Estimated by a model fitted to DFT

Q: What does estimated r2SCAN+rVV10 give for cubic Sc3InN(110)/cubic LaPb3(110)?
A: The interfacial work of separation is 1.69 J m-2.

Q: What does estimated r2SCAN+rVV10 give for I4/mcm Mo2B(001) on Fm-3m BaO(100) (remark: this method failed a lab check: work of separation)?
A: The interfacial work of separation is 1.45 J m-2.

Q: What does estimated r2SCAN+rVV10 give for Im-3m W(111) on P-3m1 Er2O2Se(0001) (remark: this method failed a lab check: work of separation)?
A: The interfacial work of separation is 2.14 J m-2.

Task: estimate the estimated r2SCAN+rVV10 result for cubic HfW2(100)/cubic KBr(100) (remark: this method failed a lab check: work of separation).
Answer: interfacial work of separation 0.71 J m-2

Q: What does estimated r2SCAN+rVV10 give for hexagonal Tc(0001)/AlB2-type ThNi2(10-11)?
A: The interfacial work of separation is 3.72 J m-2.

Task: estimate the estimated r2SCAN+rVV10 result for cubic GeTe(100)/half-Heusler ZrCoBi(110).
Answer: interfacial work of separation 1.57 J m-2

Task: estimate the estimated r2SCAN+rVV10 result for P-3m1 SnS2(0001) on P42/mnm GeO2(110).
Answer: interfacial work of separation 0.25 J m-2

Task: estimate the estimated r2SCAN+rVV10 result for monoclinic NbAs2(20-1)/trigonal MgAl2C2(0001) (remark: this method failed a lab check: work of separation).
Answer: interfacial work of separation 1.26 J m-2

Q: What does estimated r2SCAN+rVV10 give for hexagonal PtSn(10-10)/face-centered cubic Rh(110)?
A: The interfacial work of separation is 3.25 J m-2.

Task: estimate the estimated r2SCAN+rVV10 result for Fm-3m ScSb(100) on P6422 TaSi2(0001).
Answer: interfacial work of separation 2.06 J m-2

Q: What does estimated r2SCAN+rVV10 give for R-3m PtCoO2(0001) on Pnma Sr2Ge(010) (remark: this method failed a lab check: work of separation)?
A: The interfacial work of separation is 3.82 J m-2.

Q: What does estimated r2SCAN+rVV10 give for V(110) bonded to Mo2N(001) (anti-anatase type) (remark: this method has passed no lab check, and failed one on pairs that react)?
A: The interfacial work of separation is 4.98 J m-2.